Machine-learning estimates, not calculations

{"formula": "c-Si", "case": "extra Na atom between lattice sites next to Sb on the Si sublattice", "xc": "estimated HSE06", "energy released by the reaction Sb_Si(+1) + Na_i(+1) → Sb_Si–Na_i(+2) [eV]": -0.39}